# Estimates from a network trained on simulations for known or invented materials (not simulated directly)

YZn6Pd3RhAu3 (P-3m1, no. 164) was studied in ML-r²SCAN, where its modulus of elasticity in tension equals 76 GPa.
Within ML-r²SCAN, ScNb3(PO4)6 (R3, no. 146) is found to have a modulus of elasticity in tension of 99 GPa.